ML-r2SCAN+rVV10 predicts that NaKV2Mo2O12 [C2/m] has a predicted bandgap of 2.5 eV. ML-r2SCAN+rVV10 with HSE06 band edges gives cubic Si(100) on top of spinel MgSc2S4(100) a band offset VBM(Si) − VBM(MgSc2S4) of 1.7 eV. an ML model of a learned potential gives amorphous Te oxynitride with 12% N a dens. of 4.7 g/cm^3. ML-r2SCAN with HSE06 band edges gives a CuZn/Ga2AsP(001) Schottky contact (remark: this method failed a lab check) a Schottky barrier to the conduction band of 1.1 eV.